Surrogate-model predictions

Q: What does ML-predicted r²SCAN+rVV10 give for Pm-3m Ti3AlC(110) on F-43m GaAs(110) (remark: this method failed a lab check: work of separation)?
A: The separation work is 3.55 J/m2.

Q: What does ML-predicted r²SCAN+rVV10 give for a LaH2(110) [Fm-3m]/BaTi2O5(10-1) [C2] junction (remark: this method failed a lab check: work of separation)?
A: The separation work is 1.91 J/m2.

Q: What does ML-predicted r²SCAN+rVV10 give for a BaS(100) [Fm-3m]/BAsO4(100) [I-4] junction?
A: The separation work is 0.43 J/m2.

Task: estimate the ML-predicted r²SCAN+rVV10 result for a NiAl(110) [Pm-3m]/BaTe2(112) [I4/mcm] junction (remark: this method failed a lab check: work of separation).
Answer: separation work 1.05 J/m2

Q: What does ML-predicted r²SCAN+rVV10 give for a Bi(01-12) [R-3m]/MoO2(100) [P42/mnm] junction?
A: The separation work is 0.49 J/m2.

Q: What does ML-predicted r²SCAN+rVV10 give for Pm-3m Ti3AlN(110) on Fm-3m Pb(100)?
A: The separation work is 2.52 J/m2.

Task: estimate the ML-predicted r²SCAN+rVV10 result for a ScNi2(111) [Fd-3m]/TaB2(0001) [P6/mmm] junction.
Answer: separation work 5.09 J/m2

Task: estimate the ML-predicted r²SCAN+rVV10 result for a NiTe2(0001) [P-3m1]/Ta(100) [Im-3m] junction.
Answer: separation work 2.89 J/m2

Task: estimate the ML-predicted r²SCAN+rVV10 result for the Re(0001)–RhSi(001) (FeSi structure) interface (remark: this method has passed no lab check, and failed one on pairs that react).
Answer: ideal work of separation (W_sep) 4.02 J/m2

Q: What does ML-predicted r²SCAN+rVV10 give for a ScGe(111) [Cmcm]/ScB2(0001) [P6/mmm] junction?
A: The separation work is 3.6 J/m2.

Task: estimate the ML-predicted r²SCAN+rVV10 result for a Ho(0001) [P63/mmc]/AcH2(111) [Fm-3m] junction.
Answer: separation work 1.7 J/m2

Q: What does ML-predicted r²SCAN+rVV10 give for Pm-3m HfRu(111) on Fd-3m Pd13Te3(111)?
A: The separation work is 4.91 J/m2.

Q: What does ML-predicted r²SCAN+rVV10 give for a Ba3SnO(110) [Pm-3m]/SrHg(110) [Pm-3m] junction?
A: The separation work is 0.79 J/m2.

Q: What does ML-predicted r²SCAN+rVV10 give for a Nb3B2(100) [P4/mbm]/CaTi2O4(010) [Cmcm] junction?
A: The separation work is 3.16 J/m2.

Task: estimate the ML-predicted r²SCAN+rVV10 result for an YB2(10-11) [P6/mmm]/NbTe4(110) [P4/mcc] junction.
Answer: separation work 1.73 J/m2

Q: What does ML-predicted r²SCAN+rVV10 give for Rh(111) on BaO(001) (rock salt structure) (remark: this method failed a lab check: a work of adhesion's change between two substrates)?
A: The ideal work of separation (W_sep) is 1.13 J/m2.

Task: estimate the ML-predicted r²SCAN+rVV10 result for a CoSn2(101) [I4/mcm]/Ti3InN(100) [Pm-3m] junction.
Answer: separation work 2.37 J/m2

Q: What does ML-predicted r²SCAN+rVV10 give for a CaS(100) [Fm-3m]/NaI(100) [Fm-3m] junction?
A: The separation work is 0.25 J/m2.

Q: What does ML-predicted r²SCAN+rVV10 give for a NbP(103) [I41md]/ZrSiS(001) [P4/nmm] junction?
A: The separation work is 0.55 J/m2.

Q: What does ML-predicted r²SCAN+rVV10 give for a TiH2(101) [I4/mmm]/Fe3Al2Si3(001) [P-1] junction (remark: this method failed a lab check: work of separation)?
A: The separation work is 2.52 J/m2.

Task: estimate the ML-predicted r²SCAN+rVV10 result for a SnSe2(0001) [P-3m1]/YI3(0001) [R-3] junction.
Answer: separation work 0.19 J/m2

Task: estimate the ML-predicted r²SCAN+rVV10 result for K(110) on W2C(101) (ζ-Fe2N structure) (remark: this method has passed no lab check, and failed one on pairs that react).
Answer: ideal work of separation (W_sep) 1.04 J/m2

Task: estimate the ML-predicted r²SCAN+rVV10 result for a Pd3Sn(100) [Pm-3m]/KSnAs(10-10) [P63mc] junction (remark: this method failed a lab check: work of separation).
Answer: separation work 1.92 J/m2

Q: What does ML-predicted r²SCAN+rVV10 give for a Pd5B2(100) [C2/c]/In(101) [I4/mmm] junction?
A: The separation work is 2.57 J/m2.

Q: What does ML-predicted r²SCAN+rVV10 give for a Ta5Si3(110) [I4/mcm]/HfS3(001) [P21/m] junction (remark: this method failed a lab check: work of separation)?
A: The separation work is 3.11 J/m2.

Task: estimate the ML-predicted r²SCAN+rVV10 result for C2/c Ta6S(100) on Pnma Ru2Si(010).
Answer: separation work 4.23 J/m2

Task: estimate the ML-predicted r²SCAN+rVV10 result for a GeO2(10-10) [P3121]/Ba3SiO5(110) [I4/mcm] junction.
Answer: separation work 2.67 J/m2

Task: estimate the ML-predicted r²SCAN+rVV10 result for Fd-3m CoAl2O4(110) on F-43m BeTe(110).
Answer: separation work 1.62 J/m2

Q: What does ML-predicted r²SCAN+rVV10 give for Pm-3m FeNi3(110) on Fm-3m Ni(111)?
A: The separation work is 3.95 J/m2.

Q: What does ML-predicted r²SCAN+rVV10 give for I4/mcm Mo5Si3(100) on Pm-3n V3Sn(100)?
A: The separation work is 4.69 J/m2.

Task: estimate the ML-predicted r²SCAN+rVV10 result for a ThRh3(111) [Pm-3m]/InSe(0001) [P63/mmc] junction (remark: this method failed a lab check: work of separation).
Answer: separation work 1.48 J/m2

Q: What does ML-predicted r²SCAN+rVV10 give for a Zr3Ge(100) [P42/n]/MgAl2O4(100) [Fd-3m] junction (remark: this method failed a lab check: work of separation)?
A: The separation work is 2.62 J/m2.